Estimated by a model fitted to DFT

TiN (100) [Fm-3m]/K2SnCl6 (111) [Fm-3m] by ML-predicted r2SCAN+rVV10 (remark: this method failed a lab check: work of separation) → work of separation 0.65 J/m2
LuMg (100) [Pm-3m]/AgIn5Se8 (001) [P-42m] by ML-predicted r2SCAN+rVV10 (remark: this method failed a lab check: work of separation) → work of separation 2.99 J/m2
Pm-3m BaNbO3(100) on P-4m2 InGaAs2(001) [zincblende (100)] by ML-predicted r2SCAN+rVV10 (remark: this method failed a lab check: work of separation) → work of separation 1.43 J/m2
TiSi2 (010) [Fddd]/LiI (111) [Fm-3m] by ML-predicted r2SCAN+rVV10 (remark: this method failed a lab check: work of separation) → work of separation 0.46 J/m2
Zr (0001)/Al2O3 (01−12) (corundum type) stack by ML-predicted r2SCAN+rVV10 (remark: this method failed a lab check: a work of adhesion's change between two substrates) → work of separation 2.15 J/m2
TiRe (110) [Pm-3m]/IrSb3 (110) [Im-3] by ML-predicted r2SCAN+rVV10 (remark: this method failed a lab check: work of separation) → work of separation 3.13 J/m2
YbPd (111) [Pm-3m]/SiO2 (10-10) [P3_221] by ML-predicted r2SCAN+rVV10 (remark: this method failed a lab check: work of separation) → work of separation 2.68 J/m2
V3Sn (100) [Pm-3n]/MnF2 (100) [P4_2/mnm] by ML-predicted r2SCAN+rVV10 (remark: this method failed a lab check: work of separation) → work of separation 1.85 J/m2
ScS (100) [Fm-3m]/NbB (111) [Cmcm] by ML-predicted r2SCAN+rVV10 → work of separation 2.57 J/m2
Os (0001)/B-terminated aluminium diboride-structured MgB2 (0001) stack by ML-predicted r2SCAN+rVV10 (remark: this method has passed no lab check, and failed one on pairs that react) → work of separation 5.56 J/m2
Co2MnGa (110) [Fm-3m]/Mg2Si (111) [Fm-3m] by ML-predicted r2SCAN+rVV10 (remark: this method failed a lab check: work of separation) → work of separation 1.84 J/m2
P63/mmc Pm(0001) on Pm-3m SrMg(100) by ML-predicted r2SCAN+rVV10 → work of separation 1.53 J/m2
C2/m TaAs2(20-1) on Pnma Cs2S(001) by ML-predicted r2SCAN+rVV10 (remark: this method failed a lab check: work of separation) → work of separation 0.65 J/m2
KBr (100) [Fm-3m]/BaTiO3 (100) [P4mm] by ML-predicted r2SCAN+rVV10 → work of separation 0.41 J/m2
BiTi8O7 (010) [Cmmm]/Ag2SeO4 (001) [Fddd] by ML-predicted r2SCAN+rVV10 (remark: this method failed a lab check: work of separation) → work of separation 2.2 J/m2
Nb (111) [Im-3m]/AlP (100) [F-43m] by ML-predicted r2SCAN+rVV10 (remark: this method failed a lab check: work of separation) → work of separation 3.87 J/m2
BaS3 (100) [P-42_1m]/As2Te3 (100) [C2/m] by ML-predicted r2SCAN+rVV10 → work of separation 0.27 J/m2
Ta (110) [Im-3m]/LiZnN (100) [F-43m] by ML-predicted r2SCAN+rVV10 (remark: this method failed a lab check: work of separation) → work of separation 2.46 J/m2
Pd13Te3 (111) [Fd-3m]/Sb2Te3 (0001) [R-3m] by ML-predicted r2SCAN+rVV10 (remark: this method failed a lab check: work of separation) → work of separation 1.6 J/m2
Zr3Te (100) [I-4]/ScSb (100) [Fm-3m] by ML-predicted r2SCAN+rVV10 → work of separation 1.71 J/m2
Pd3B (010) [Pnma]/CuAl2 (110) [I4/mcm] by ML-predicted r2SCAN+rVV10 → work of separation 3.59 J/m2
Nb21S8 (100) [I4/m]/In (101) [I4/mmm] by ML-predicted r2SCAN+rVV10 → work of separation 2.14 J/m2
NbSe2 (0001) [P6_3/mmc]/SnSe (010) [Cmcm] by ML-predicted r2SCAN+rVV10 (remark: this method failed a lab check: work of separation) → work of separation 0.5 J/m2
PtS2 (0001) [P-3m1]/Ga2S3 (010) [Cc] by ML-predicted r2SCAN+rVV10 → work of separation 0.21 J/m2